Sr7Cu14PbO30 [No. 128] / ML-GW (G₀W₀@r2SCAN) / predicted band-gap energy: 1.46 eV
La0.5Bi0.5LuO3/SrHf0.75Sn0.25O3 on LaSc0.25In0.75O3(001) / an ML model of a dielectric-dependent hybrid with spin–orbit coupling (remark: this method failed a lab check) / CBO (second layer relative to the first layer): 1.27 eV
cubic RbH(110)/cubic CoSi(110) / ML-r2SCAN+rVV10 (remark: this method failed a lab check) / ideal work of separation: 1.31 J/m^2
AlGaAs2(001) with a Ni2Ga3 overlayer / ML-r2SCAN meta-GGA / interfacial energy σ: 1.16 J/m^2